Surrogate-model predictions

θ-Al2O3, Mg at an Al site next to an extra, interstitial Ni atom
functional: estimated HSE06
energy released by the reaction Mg_Al(-1) + Ni_i(+1) → Mg_Al–Ni_i(0): 0.85 eV

hexagonal La2O3, complex of the N-on-O substitution and a single Na interstitial at nearest-neighbour separation
functional: ML-HSE06
binding energy with the Fermi level at the conduction band's bottom: 0.14 eV

monoclinic ZrO2, Nb_Zr substitution next to a Ti_Zr substitution
functional: ML-predicted HSE06
binding energy of the pair in charge state 0: 0.28 eV

ferroelectric orthorhombic HfO2, complex of aluminum on the hafnium site and phosphorus in place of one hafnium atom
functional: surrogate HSE06
binding energy when E_F lies at mid-gap: 0.72 eV

wurtzite AlN (P63mc), Te_N substitution beside iodine on the nitrogen site
functional: ML-HSE06
binding energy at E_F = the conduction band's bottom: 0.51 eV

alpha-Ge, 1NN complex of interstitial Cu with an extra F atom between lattice sites
functional: ML-estimated HSE06
binding energy (Fermi level at the conduction band's bottom): 0.46 eV

4H-SiC, complex of Be at a Si site and H at a Si site
functional: estimated HSE06
complex binding energy for total charge -4: -1.26 eV

crystalline InGaZnO4, with Ga and Zn ordered in rows, 1NN complex of an empty Ga lattice site with As occupying one O site
functional: surrogate HSE06
energy released by the reaction As_O(+1) + v_Ga(0) → As_O–v_Ga(+1): 5.87 eV